Rough figures, taken from calculations and perturbed at random.

Density functional theory with approximate HSE puts the binding energy (positive means attraction) for Fermi energy at the valence band edge for a nearest-neighbor Va_C–Sc_Si pair in 4H-SiC at 1.6 eV.
The approximate HSE result for the binding energy (positive means attraction) for Fermi energy at the valence band edge of a nearest-neighbor H_i–Va_C pair in 4H-SiC (P6_3mc) is 0.76 eV.
Approximate HSE binding energy (positive means attraction) for Fermi energy at mid-gap for a nearest-neighbor H_i–Si_B pair in c-BN: -0.25 eV.
Going by approximate PBE0, the binding energy (positive means attraction) for Al_Mg (q = +1) + Ti_Mg (q = 0) ⇌ (Al_Mg–Ti_Mg) (q = +1) for a nearest-neighbor Ti_Mg–Al_Mg pair in MgO should be about 0.55 eV.
If you need the binding energy (positive means attraction) for Sn_Hf (q = 0) + Sn_Hf (q = 0) ⇌ (Sn_Hf–Sn_Hf) (q = 0) for Sn on Hf's site next to Sn on Hf's site in monoclinic HfO2 (P21/c), approximate PBE0 gives about -0.16 eV.
Estimated binding energy (positive means attraction) for N_O (q = -1) + W_In (q = +3) ⇌ (N_O–W_In) (q = +2) for a nearest-neighbor W_In–N_O pair in bixbyite In2O3 (approximate PBE0): 2.06 eV.
